Approximate values: calculated results with some random noise added.

Question: For a B–vacancy defect pair (BAl–VN) in wurtzite aluminum nitride (P6$_{3}$mc) (remark: B_Al–v_N can rearrange into a lower defect), what is the binding energy (positive if they attract) (B_Al(0) + v_N(-1) → B_Al–v_N(-1)) in approximate DFT (r2SCAN)? Answer: about 0.9 eV.
Within approximate PBE0, the binding energy (positive if they attract) (F_O(0) + v_La(-3) → F_O–v_La(-3)) for a F–vacancy defect pair (FO–VLa) in hexagonal lanthanum oxide (P$\bar{3}$m1) (remark: F_O–v_La can rearrange into a lower defect; a level of F_O(0) may be missing) comes to about 0.70 eV.
We report the approximate PBE0 binding energy (positive if they attract) (Ti_Zr(-1) + O_i(-2) → Ti_Zr–O_i(-3)) for a Ti–O defect pair (Ti$_{Zr}$–O$_{i}$) in m-zirconia (remark: the host may rearrange around Ti_Zr–O_i(-3)) as about -0.23 eV.
Approximate PBE0 predicts the binding energy (positive if they attract) (Si_In(+1) + O_i(+2) → Si_In–O_i(+3)) for Si on In's site next to interstitial O in bixbyite In2O3 (Ia-3) to be about 0.31 eV.
The binding energy (positive if they attract) (Fermi level at the host's own trapped electron's level) that approximate hybrid DFT (HSE06) assigns to a Mg–Nb defect pair (MgTi–NbTi) in rutile titanium dioxide (P4$_{2}$/mnm) (remark: sensitive to the host's soft mode) is -0.14 eV.
If you need the binding energy (positive if they attract) (Fermi level at mid-gap) for C on Si's site next to interstitial N in diamond cubic Si (Fd-3m), approximate hybrid DFT (HSE06) gives 0.8 eV.
The approximate hybrid DFT (HSE06) value of the binding energy (positive if they attract) (Sc_Ga(0) + v_Ga(-1) → Sc_Ga–v_Ga(-1)) for a Sc–vacancy defect pair (ScGa–VGa) in wurtzite gallium nitride (remark: Sc_Ga–v_Ga can rearrange into a lower defect) is about -0.1 eV.
Method: approximate hybrid DFT (HSE06); property: binding energy (positive if they attract) (Fermi level at mid-gap); structure: Al on Ga's site next to Mn on Ga's site in wurtzite GaN (P63mc); value: about -0.02 eV.
In this work, the binding energy (positive if they attract) (Y_Hf(-1) + v_O(+2) → Y_Hf–v_O(+1)) for an Y–vacancy defect pair (YHf–VO) in monoclinic hafnium oxide (P2$_{1}$/c) at the approximate PBE0 level is 1.07 eV.
For a C–Ti defect pair (CN–TiAl) in wurtzite aluminum nitride, approximate PBE0 gives the binding energy (positive if they attract) (C_N(-1) + Ti_Al(+1) → C_N–Ti_Al(0)) as about 1.9 eV.
Approximate hybrid DFT (HSE06) | a S–Si defect pair (SO–SiZn) in wurtzite zinc oxide | binding energy (positive if they attract) (Fermi level at mid-gap) | -0.99 eV
The approximate DFT (r2SCAN) result for the binding energy (positive if they attract) (Zn_In(+1) + v_In(+1) → Zn_In–v_In(+2)) of a Zn–vacancy defect pair (ZnIn–VIn) in bixbyite indium oxide (Ia$\bar{3}$) (remark: the host may rearrange around Zn_In–v_In(+2); the host may rearrange around Zn_In(+1); the host may rearrange around v_In(+1)) is about 0.41 eV.
Result for C on N's site next to interstitial H in h-BN (P63/mmc), approximate hybrid DFT (HSE06) level, binding energy (positive if they attract) (Fermi level at mid-gap): 3.2 eV.
Estimated binding energy (positive if they attract) (Fe_Ga(0) + v_Ga(-1) → Fe_Ga–v_Ga(-1)) for a Fe–vacancy defect pair (FeGa–VGa) in wurtzite gallium nitride (approximate hybrid DFT (HSE06)): about 0.4 eV.
The binding energy (positive if they attract) (F_C(0) + v_Si(-3) → F_C–v_Si(-3)) obtained with approximate DFT (r2SCAN) for a F–vacancy defect pair (FC–VSi) in 4H-silicon carbide (P6$_{3}$mc) (remark: v_Si can rearrange into a lower defect) is about 4.55 eV.
The binding energy (positive if they attract) (Cl_S(0) + P_S(-1) → Cl_S–P_S(-1)) for a Cl–P defect pair (ClS–PS) in 2H-molybdenum disulfide, according to approximate DFT (r2SCAN), is about -0.4 eV.
The approximate DFT (r2SCAN) data give the binding energy (positive if they attract) (C_S(-1) + v_Mo(-1) → C_S–v_Mo(-2)) for a C–vacancy defect pair (CS–VMo) in molybdenite (molybdenum disulfide) (P6$_{3}$/mmc) (remark: C_S–v_Mo(-2) can rearrange into a lower defect; C_S–v_Mo can rearrange into a lower defect) as about 1.5 eV.
